# Predictions of a model fitted to DFT for real and hypothetical materials (not simulated directly)

crystal & theory & remark & result \\
\hline
bilayer SiSb & ML-r2SCAN+rVV10 & this method failed a lab check & interfacial work of separation 0.28 J m-2 \\
amorphous Sb9As13S67Se11 & ML-r2SCAN+D3 & a learned potential made the glass & formation energy E_f 0.0 eV atom⁻¹ \\